# Learned estimates of DFT results for possibly hypothetical materials

* I4/mmm Ba2ZrO4(001) on P-6m2 AlSe(0001): ML-r2SCAN+rVV10 with HSE06 band edges valence band offset ΔE<sub>v</sub> (positive if lower in AlSe) 0.49 eV
* tetragonal In<sub>3</sub>Mn<sub>4</sub>Ta (110) (I4/mcm, no. 140): ML-r2SCAN surface energy γ 1.00 J/m2
* monoclinic S<sub>2</sub>W (11-2) (P2<sub>1</sub>/c, no. 14): ML-r2SCAN+U IP 5.44 eV
* tetragonal HfIr<sub>2</sub>SrTi (I-4m2, no. 119): ML-r2SCAN predicted VBM–CBM gap 0.00 eV